Estimates for ideal, clean interfaces

When tetragonal PdS(101) grown on GaSe(0001) [P63/mmc] is calculated with ML-estimated r2SCAN+rVV10, the work per unit area to separate the interface into two free surfaces is 0.32 J m⁻².

When Pm-3n W(110) on Pm-3m Ni3Si(100) is calculated with ML-estimated r2SCAN+rVV10, the work per unit area to separate the interface into two free surfaces is 5.27 J m⁻².

We ran ML-estimated r2SCAN+rVV10 on Pt3Sn(111) on a SnO2(101) substrate (remark: this method failed a lab check: a work of adhesion's change between two substrates) and found that its reversible work per unit area to separate the interface into two free surfaces is 2 J m⁻².

We ran ML-estimated r2SCAN+rVV10 on marcasite-type NiSb2(010) grown on orthorhombic SiS2(010) (remark: this method failed a lab check: work of separation) and found that its work per unit area to separate the interface into two free surfaces is 0.23 J m⁻².

When NiAl(110) on a Ca-terminated CaTiO3(010) substrate is calculated with ML-estimated r2SCAN+rVV10 (remark: this method failed a lab check: a work of adhesion's change between two substrates), the reversible work per unit area to separate the interface into two free surfaces is 0.98 J m⁻².

When tetragonal KrF2(101) grown on trigonal Te(10-10) is calculated with ML-estimated r2SCAN+rVV10, the work per unit area to separate the interface into two free surfaces is 1.32 J m⁻².

When cubic NbC(100) grown on cubic NaCl(100) is calculated with ML-estimated r2SCAN+rVV10 (remark: this method failed a lab check: work of separation), the work per unit area to separate the interface into two free surfaces is 0.37 J m⁻².

When tetragonal MnGa(001) grown on orthorhombic Pd3S(001) is calculated with ML-estimated r2SCAN+rVV10, the work per unit area to separate the interface into two free surfaces is 3.5 J m⁻².

When WC-type ZrTe(10-11) grown on orthorhombic CdP2(100) is calculated with ML-estimated r2SCAN+rVV10 (remark: this method failed a lab check: work of separation), the work per unit area to separate the interface into two free surfaces is 1.56 J m⁻².

We ran ML-estimated r2SCAN+rVV10 on rhombohedral Pt2Te3(0001) grown on tetragonal NbTe4(100) and found that its work per unit area to separate the interface into two free surfaces is 0.33 J m⁻².

When cubic YMg(100) grown on 413 MAX phase AlTi4N3(0001) is calculated with ML-estimated r2SCAN+rVV10, the work per unit area to separate the interface into two free surfaces is 2.94 J m⁻².

When Cu3Au-type HfIr3(100) grown on tetragonal Pd4Se(001) is calculated with ML-estimated r2SCAN+rVV10, the work per unit area to separate the interface into two free surfaces is 4.7 J m⁻².